Estimates for ideal, clean interfaces

Calculations on hexagonal tungsten carbide (11-20)/hexagonal copper aluminum oxide (11-20) with estimated r2SCAN+rVV10 (remark: this method failed a lab check: work of separation) yield a W_sep of 2.53 J m⁻². With estimated r2SCAN+rVV10, we obtain for hexagonal La10Si8O3 (10-10)/trigonal zirconium ditelluride (0001) a W_sep of 1.18 J m⁻². With estimated r2SCAN+rVV10, we obtain for hexagonal aluminum diboride (10-11)/cubic aluminum (111) a W_sep of 1.81 J m⁻². With estimated r2SCAN+rVV10, we obtain for hexagonal yttrium disilicide (10-11)/monoclinic HZO (001) [ferroelectric hafnia (100)] (remark: this method failed a lab check: work of separation) a W_sep of 1.14 J m⁻². Calculations on orthorhombic zirconium monogermanide (010)/hexagonal Ta3AlC2 (0001) with estimated r2SCAN+rVV10 yield a W_sep of 3.75 J m⁻². Calculations on cubic cobalt (111)/tetragonal niobium arsenide (001) with estimated r2SCAN+rVV10 yield a W_sep of 4.42 J m⁻². Calculations on Im-3m Na(110) on R-3m SrSn2As2(0001) with estimated r2SCAN+rVV10 yield a W_sep of 0.59 J m⁻². With estimated r2SCAN+rVV10, we obtain for R-3m CdCl2(0001) on R3m Ga3PO7(11-20) a W_sep of 0.35 J m⁻². With estimated r2SCAN+rVV10, we obtain for cubic NbRh3 (100)/cubic cobalt disulfide (100) a W_sep of 3.37 J m⁻². Calculations on cubic SmRh (100)/cubic erbium arsenide (100) with estimated r2SCAN+rVV10 yield a W_sep of 2.42 J m⁻². Calculations on Pbcm PbO(100) on P63/mmc CaIn2P2(0001) with estimated r2SCAN+rVV10 yield a W_sep of 0.52 J m⁻². Calculations on Al3Sc(111) on TiO2(001) (brookite structure) with estimated r2SCAN+rVV10 (remark: this method failed a lab check: a work of adhesion's change between two substrates) yield a W_sep of 1.58 J m⁻².